Machine-learning estimates for known or invented materials:

Q: What does ML-r²SCAN+rVV10 give for a neutral O vacancy in C20H20F6O4SbS12 (space group P-1) (O-rich)?
A: The E_f is 1.95 eV.

Task: estimate the ML-r2SCAN meta-GGA result for a neutral O vacancy in CaTaAlSiO7 (space group P-1) (O-rich).
Answer: E_f 6.22 eV

Q: What does ML-r2SCAN meta-GGA give for a neutral N vacancy in ScTiNi2H2N2 (space group P4/mmm) (N-rich)?
A: The E_f is 1.84 eV.

Q: What does ML-r2SCAN meta-GGA give for a neutral cesium-site vacancy (V(Cs)) in AgLiCs2Se2 (space group Ibam) (Cs-rich conditions)?
A: The E_f is 2.78 eV.

Task: estimate the ML-r²SCAN+rVV10 result for a neutral oxygen-site vacancy (V(O)) in Sc2Sr3O6 (space group I4/mmm) (O-rich conditions).
Answer: E_f 6.30 eV

Q: What does ML-r2SCAN meta-GGA give for a neutral oxygen-site vacancy (V(O)) in HfZn4PbO7 (space group P63mc) (O-rich conditions)?
A: The E_f is 4.26 eV.

Q: What does ML-r²SCAN+rVV10 give for a neutral tellurium-site vacancy (V(Te)) in Bi2Sr2Te5 (space group P-3m1) (Te-rich conditions)?
A: The E_f is 2.12 eV.

Q: What does ML-r2SCAN meta-GGA give for a neutral Ho vacancy in TiHo2 (space group Cmc21) (Ho-rich)?
A: The E_f is 2.21 eV.